| crystal | symmetry | functional | imaginary part of the interband dielectric function at 1 eV |
|---|---|---|---|
| TaRuV | No. 42 | ML-r2SCAN meta-GGA | 47.5 |
| ScMnCoB₂ | No. 119 | ML-r2SCAN meta-GGA | 34.9 |